- Hg₀.₁₈₇₅Mg₀.₈₁₂₅S₀.₃₁₂₅Se₀.₆₈₇₅/Zn₀.₅₆₂₅Mg₀.₄₃₇₅S₀.₄₃₇₅Te₀.₅₆₂₅ (substrate: AlAs(001)): ML-HSE06 + SOC (remark: this method failed a lab check) conduction band discontinuity ΔE_c (positive if higher in Zn₀.₅₆₂₅Mg₀.₄₃₇₅S₀.₄₃₇₅Te₀.₅₆₂₅) 0.75 eV
- CdSe/GaSb (substrate: ZnTe(001)): ML-HSE06 + SOC (remark: this method failed a lab check) conduction band discontinuity ΔE_c (positive if higher in GaSb) 0.71 eV
- InGaP (In fraction 0.9375)/InAlAs (In fraction 0.5) (substrate: InP(001)): ML-HSE06 + SOC (remark: this method failed a lab check) conduction band discontinuity ΔE_c (positive if higher in In₀.₅Al₀.₅As) 0.23 eV
- Al0.5Ga0.5P/Al0.3125Ga0.6875P on In0.125Ga0.875As(001): ML-HSE06 + SOC (remark: this method failed a lab check) conduction band discontinuity ΔE_c (positive if higher in Al₀.₃₁₂₅Ga₀.₆₈₇₅P) 0.05 eV
- In₀.₄₃₇₅Al₀.₄₃₇₅Ga₀.₁₂₅As₀.₀₆₂₅Sb₀.₉₃₇₅/In₀.₆₂₅Al₀.₃₁₂₅Ga₀.₀₆₂₅As₀.₈₁₂₅Sb₀.₁₈₇₅ (substrate: GaSb(001)): ML-HSE06 + SOC (remark: this method failed a lab check) conduction band discontinuity ΔE_c (positive if higher in In₀.₆₂₅Al₀.₃₁₂₅Ga₀.₀₆₂₅As₀.₈₁₂₅Sb₀.₁₈₇₅) -0.77 eV
- CdSeTe (Te fraction 0.6875)/Cd₀.₅₆₂₅Mg₀.₄₃₇₅Se₀.₃₁₂₅Te₀.₆₈₇₅ (substrate: CdS₀.₁₂₅Te₀.₈₇₅(001)): ML-HSE06 + SOC (remark: this method failed a lab check) conduction band discontinuity ΔE_c (positive if higher in Cd₀.₅₆₂₅Mg₀.₄₃₇₅Se₀.₃₁₂₅Te₀.₆₈₇₅) 0.44 eV
- AlAsSb (Sb fraction 0.25)/In₀.₅Al₀.₅As₀.₈₇₅Sb₀.₁₂₅ (substrate: InP(001)): ML-HSE06 + SOC (remark: this method failed a lab check) conduction band discontinuity ΔE_c (positive if higher in In₀.₅Al₀.₅As₀.₈₇₅Sb₀.₁₂₅) -0.22 eV
- InAs/InAlSb (In fraction 0.25) (substrate: GaAs(001)): ML-HSE06 + SOC (remark: this method failed a lab check) conduction band discontinuity ΔE_c (positive if higher in In₀.₂₅Al₀.₇₅Sb) 0.59 eV
- CdMgSe (Cd fraction 0.0625)/InP (substrate: InP(001)): ML-HSE06 + SOC (remark: this method failed a lab check) conduction band discontinuity ΔE_c (positive if higher in InP) -0.70 eV
- GaAs0.875P0.125/AlP on GaP(001): ML-HSE06 + SOC (remark: this method failed a lab check) conduction band discontinuity ΔE_c (positive if higher in AlP) -0.59 eV
- GaAsSb (Sb fraction 0.5)/GaP (substrate: GaAs(001)): ML-HSE06 + SOC (remark: this method failed a lab check) conduction band discontinuity ΔE_c (positive if higher in GaP) -0.15 eV
- In₀.₁₈₇₅Al₀.₁₈₇₅Ga₀.₆₂₅N/AlGaN (Al fraction 0.6875) (substrate: GaN(0001)): ML-HSE06 + SOC (remark: this method failed a lab check) conduction band discontinuity ΔE_c (positive if higher in Al₀.₆₈₇₅Ga₀.₃₁₂₅N) 1.14 eV
- InGaP (In fraction 0.5)/CdMgSe (Cd fraction 0.125) (substrate: ZnSe(001)): ML-HSE06 + SOC (remark: this method failed a lab check) conduction band discontinuity ΔE_c (positive if higher in Cd₀.₁₂₅Mg₀.₈₇₅Se) 0.14 eV
- In0.4375Ga0.5625P/In0.625Al0.375As0.125P0.875 on GaAs(001): ML-HSE06 + SOC (remark: this method failed a lab check) conduction band discontinuity ΔE_c (positive if higher in In₀.₆₂₅Al₀.₃₇₅As₀.₁₂₅P₀.₈₇₅) 0.09 eV
- Hg₀.₄₃₇₅Cd₀.₂₅Mg₀.₃₁₂₅Te/HgMgTe (Hg fraction 0.125) (substrate: CdTe(001)): ML-HSE06 + SOC (remark: this method failed a lab check) conduction band discontinuity ΔE_c (positive if higher in Hg₀.₁₂₅Mg₀.₈₇₅Te) 0.90 eV
- InGaP (In fraction 0.4375)/Al₀.₁₈₇₅Ga₀.₈₁₂₅As₀.₂₅P₀.₇₅ (substrate: Si₀.₆₂₅Ge₀.₃₇₅(001)): ML-HSE06 + SOC (remark: this method failed a lab check) conduction band discontinuity ΔE_c (positive if higher in Al₀.₁₈₇₅Ga₀.₈₁₂₅As₀.₂₅P₀.₇₅) -0.05 eV